Neural-network predictions for real and hypothetical materials (not simulated directly)

| compound | symmetry | system | functional | remark | transition level below conduction band (+1/0) [eV] |
|---|---|---|---|---|---|
| ordered Mg0.5Zn0.5Se | Pna21 | native Se interstitial | ML-HSE06 | further charges may be stable | 2.63 |
| ordered W0.875Mo0.125Se2 | P-6m2 | interstitial H | ML-HSE06 | further charges may be stable | 0.35 |
| SrAu2O4 | I41/a | N on O's site | ML-r²SCAN with HSE06 band edges | further charges may be stable | 2.78 |
| MoN2 | Fd-3m | interstitial Li | ML-HSE06 | further charges may be stable | 0.00 |
| In2Sr2O5 | C2/m | Fe atom occupying a Sr lattice site | ML-r²SCAN with HSE06 band edges | further charges may be stable | 0.89 |
| Mg2HgCdS4 | I-42m | Al on Mg's site | ML-HSE06 | further charges may be stable | 0.02 |
| orthorhombic SnCa2 | - | Sb atom occupying a Sn lattice site | ML-HSE06 | further charges may be stable | 0.01 |
| Sr2Hf7O16 | R-3 | Hf vacancy | ML-HSE06 | further charges may be stable | 4.85 |
| Ca2GeTe4 | P21/c | Br atom occupying a Te lattice site | ML-r²SCAN with HSE06 band edges | further charges may be stable | 0.37 |
| ordered In0.5Ga0.5As | P-4m2 | Cr atom occupying an In lattice site | ML-r²SCAN+rVV10 with HSE06 band edges | further charges may be stable | 0.60 |
| ordered Mg0.5Cd0.5P2O6 | P-6 | N atom occupying an O lattice site | ML-r²SCAN with HSE06 band edges | further charges may be stable | 6.38 |
| Ga7BN8 | Cm | Cu atom occupying a B lattice site | ML-HSE06 | further charges may be stable | 3.27 |
| ordered Sc0.125Al0.875N | Cm | Al-on-N antisite | ML-r²SCAN with HSE06 band edges | further charges may be stable | 1.92 |
| WY2O6 | P212121 | native Y interstitial | ML-r²SCAN with HSE06 band edges | further charges may be stable | 0.85 |
| YRbS2 | R-3m | Ba atom occupying a Rb lattice site | ML-r²SCAN+rVV10 with HSE06 band edges | further charges may be stable | 0.07 |
| ZrCu2Te3 | C2/m | I atom occupying a Te lattice site | ML-HSE06 | further charges may be stable | 0.06 |
| TbAsO4 | C2/c | Se atom occupying an As lattice site | ML-r²SCAN with HSE06 band edges | further charges may be stable; 4f levels left out | 2.18 |
| Cd2SnMgS4 | I-42m | In atom occupying a Sn lattice site | ML-HSE06 | further charges may be stable | 1.14 |
| SrPo | Fm-3m | interstitial Po | ML-HSE06 | further charges may be stable | 1.84 |
| Al2O3 | Pbcn | Br atom occupying an O lattice site | ML-r²SCAN with HSE06 band edges | further charges may be stable | 0.71 |
| Ga2O3 | C2/m | Au atom occupying a Ga lattice site | ML-r²SCAN with HSE06 band edges | further charges may be stable | 2.37 |
| SbSiTe3 | R-3 | F atom occupying a Te lattice site | ML-r²SCAN+rVV10 with HSE06 band edges | further charges may be stable | 0.33 |
| GaZnON | Pca21 | Ga vacancy defect | ML-HSE06 | further charges may be stable | 1.17 |
| BaCO3 | Pmmn | Al on O's site | ML-HSE06 | further charges may be stable | 2.92 |
| As2O5 | P21/m | As vacancy defect | ML-HSE06 | further charges may be stable | 1.95 |
| ordered AgGa0.5In0.5S2 | P-1 | In vacancy defect | ML-HSE06 | further charges may be stable | 1.33 |
| Ca5V3O12F | P63/m | F on O's site | ML-DD-RSH-CAM | further charges may be stable | 2.69 |
| Sn2TiO4 | P42/mbc | Nb atom occupying a Ti lattice site | ML-r²SCAN with HSE06 band edges | further charges may be stable | 0.61 |
| TiO2 | Pbcn | Co on Ti's site | ML-r²SCAN with HSE06 band edges | further charges may be stable | 3.28 |
| SnZrTe4 | Cmc21 | F atom occupying a Te lattice site | ML-HSE06 | further charges may be stable | 0.06 |
| SrHfB2O6 | R-3c | Hf-on-Sr antisite | ML-r²SCAN with HSE06 band edges | further charges may be stable | 1.94 |
| Sc2SiO5 | P21/c | native O interstitial | ML-DD-RSH-CAM | further charges may be stable | 5.68 |